crystal & symmetry & functional & result \\
\hline
Sr$_3$Ce$_2$HfN$_6$ & C2/m & ML-r2SCAN & ion-clamped dielectric constant (r²SCAN) 8.7 \\
Zn$_3$Sn$_3$Bi$_2$Se$_{13}$ & I2$_1$2$_1$2$_1$ & ML-r2SCAN & ion-clamped dielectric constant 9.8 \\
Cu$_2$BeV$_2$O$_8$ & P2$_1$/c & ML-HSE06 & ion-clamped dielectric constant 4.06 \\
Ba$_2$Fe$_2$Ti$_4$O$_{13}$ & C2/m & ML-HSE06 & ion-clamped dielectric constant 4.74 \\
BaTiTeO$_6$ & P$\bar{3}$1c & ML-r²SCANh & ion-clamped dielectric constant 3.50 \\
Sr5BeAl2(BO3)6 & P-1 & ML-r2SCAN & ion-clamped dielectric constant (r²SCAN) 2.82 \\
ZnHf$_2$O$_5$ & P6$_3$/mmc & ML-r2SCAN & ion-clamped dielectric constant (r²SCAN) 3.95 \\
TiCr$_2$Fe$_4$Ge$_6$O$_{20}$ & C2/c & ML-HSE06 & ion-clamped dielectric constant 4.07 \\
Na$_2$ZnI$_4$ & Fd$\bar{3}$m & ML-r2SCAN & ion-clamped dielectric constant (r²SCAN) 3.56 \\
Ba$_4$YPoSbO$_{11}$ & Fm$\bar{3}$m & ML-r2SCAN & ion-clamped dielectric constant 4.24 \\
Ba3In2O6 & R3m & ML-HSE06 & ion-clamped dielectric constant 3.91 \\
SrAl$_2$(P$_2$Se$_7$)$_2$ & P$\bar{1}$ & ML-r2SCAN & ion-clamped dielectric constant 5.76 \\
FrTaB$_2$Te$_{20}$O$_{47}$ & P$\bar{1}$ & ML-r²SCAN and HSE06 & ion-clamped dielectric constant 4.27 \\
YIn3I6 & R3 & ML-r2SCAN & ion-clamped dielectric constant (r²SCAN) 5.26 \\
MgCr$_3$S$_4$ & C2/c & ML-HSE06, on the structure from r²SCAN+rVV10 & optical dielectric constant ε$_∞$ calculated with HSE06 7.46 \\
Ag$_2$(BrO$_3$)Cl & Pnma & ML-HSE06 & ion-clamped dielectric constant 3.91 \\